Machine-learning estimates, not calculations

We ran ML-estimated r2SCAN+rVV10 on LaCu2(10-11) on a ZrRh3(110) substrate and found that its interfacial work of separation is 3.87 J m-2.
We ran ML-estimated r2SCAN+rVV10 on nickel(110) on a manganese dioxide (100) substrate (remark: this method failed a lab check: work of separation) and found that its interfacial work of separation is 1.97 J m-2.
We ran ML-estimated r2SCAN+rVV10 on magnesium(0001) on a CuMnAs(001) substrate and found that its interfacial work of separation is 2.43 J m-2.
We ran ML-estimated r2SCAN+rVV10 on trivanadium silicide (111) on a tantalum disulfide (0001) substrate and found that its interfacial work of separation is 2.92 J m-2.
When Pm-3n V3Si(100) on P21/c NdPO4(010) is calculated with ML-estimated r2SCAN+rVV10 (remark: this method failed a lab check: work of separation), the interfacial work of separation is 1.34 J m-2.
When gallium antimonide (100) on a magnesium oxide (100) substrate is calculated with ML-estimated r2SCAN+rVV10, the interfacial work of separation is 0.62 J m-2.
We ran ML-estimated r2SCAN+rVV10 on Pm-3m Ni3Si(110) on I4/mmm WSi2(001) and found that its interfacial work of separation is 4.87 J m-2.
When P-31m SrSb2O6(10-12) on Fm-3m KF(100) is calculated with ML-estimated r2SCAN+rVV10, the interfacial work of separation is 0.57 J m-2.